Values estimated by a neural network for real and hypothetical materials (not simulated directly):

Calculations on Nb₂InB₃ (#63) with ML-DFT-r2SCAN yield an estimated band gap of 0.00 eV.
Calculations on ordered ScIn₀.₈Al₀.₂ (#123) with ML-DFT-PBEsol yield an estimated band gap of 0.00 eV.
Calculations on AcP₅ (#11) with ML-DFT-r2SCAN yield an estimated band gap of 0.30 eV.
With ML-vdW-DF-cx, we obtain for HfZrGeAs₃ (#125) an estimated band gap of 0.00 eV.
With ML-revTPSS, we obtain for ScGa₈Si₇ (#12) an estimated band gap of 0.00 eV.
With ML-DFT-r2SCAN, we obtain for Nb₃Ga₂Cu₃Si₄ (#194) an estimated band gap of 0.00 eV.
With ML-DFT-r2SCAN, we obtain for BaTh4(AsO4)6 (C2) an estimated band gap of 4.87 eV.
With ML-DFT-r2SCAN, we obtain for RaGeO₃ (#14) an estimated band gap of 4.01 eV.
With ML-DFT-r2SCAN, we obtain for Sc5Zn2Ni2Au (P4/mbm) an estimated band gap of 0.00 eV.
Calculations on C₁₂H₁₀Cl₂BeN₂O₅ (#2) with ML-r²SCAN+rVV10 yield an estimated band gap of 2.55 eV.
Calculations on Sr₂NiRh₃Sb₄ (#115) with ML-DFT-r2SCAN yield an estimated band gap of 0.00 eV.
Calculations on Pd9Sn2Ga (P4/mmm) with ML-DFT-r2SCAN yield an estimated band gap of 0.00 eV.
Calculations on Zr8ON2 (C2/m) with ML-DFT-r2SCAN yield an estimated band gap of 0.00 eV.
Calculations on NbMnB₃ (#63) with ML-DFT-r2SCAN yield an estimated band gap of 0.00 eV.
Calculations on Sm₅Zn₄In (#123) with ML-DFT-r2SCAN (remark: 4f levels left out) yield an estimated band gap of 0.00 eV.
With ML-DFT-r2SCAN, we obtain for Al₂Ge₄Te₆PbO₂₄ (#15) an estimated band gap of 3.73 eV.
With ML-DFT-r2SCAN, we obtain for Mg₃Rh₂Al (#227) an estimated band gap of 0.00 eV.
Calculations on HgP4 (P21/c) with ML-DFT-r2SCAN yield an estimated band gap of 0.50 eV.
With ML-DFT-r2SCAN, we obtain for LaCa₅ (#123) an estimated band gap of 0.00 eV.
Calculations on SrCuSF (#2) with ML-DFT-r2SCAN yield an estimated band gap of 1.85 eV.
With ML-DFT-r2SCAN, we obtain for Ni₆W₅Al (#65) an estimated band gap of 0.00 eV.
Calculations on ZnCd₄PoTe₄ (#160) with ML-r²SCAN+rVV10 yield an estimated band gap of 0.69 eV.
With ML-DFT-r2SCAN, we obtain for Nb₂V₃B₃W (#3) an estimated band gap of 0.00 eV.
With ML-DFT-r2SCAN, we obtain for Cr₃SN (#174) an estimated band gap of 0.00 eV.
Calculations on BaAg₂SnSe₃S (#1) with ML-r²SCAN+rVV10 yield an estimated band gap of 0.48 eV.
With ML-DFT-r2SCAN, we obtain for CaLaAlPt (#164) an estimated band gap of 0.00 eV.
Calculations on La₂Pd₄GaP₃ (#115) with ML-DFT-r2SCAN yield an estimated band gap of 0.00 eV.
With ML-r²SCAN+D4, we obtain for Pd4BiSe (Imma) an estimated band gap of 0.00 eV.
Calculations on TiCu2Tc2Ni4 (Immm) with ML-DFT-r2SCAN yield an estimated band gap of 0.00 eV.
With ML-DFT-r2SCAN, we obtain for FeSiIrRh₉ (#6) an estimated band gap of 0.00 eV.
Calculations on AlV₈Ir₃Pt₁₂ (#65) with ML-DFT-r2SCAN yield an estimated band gap of 0.00 eV.
With ML-DFT-r2SCAN, we obtain for NiGa₂Al (#70) an estimated band gap of 0.00 eV.